Mg5GaAl2 (space group No. 63), (1 5 1) face by ML-DFT (r2SCAN) => surface energy 0.72 J/m2
InAlSb2 (space group No. 160), substitutional strontium impurity at the indium site, in the growth that favours it most by ML-r2SCAN+rVV10 with HSE06 band edges (remark: further charges may be stable) => formation energy with Fermi level in mid gap 2.03 eV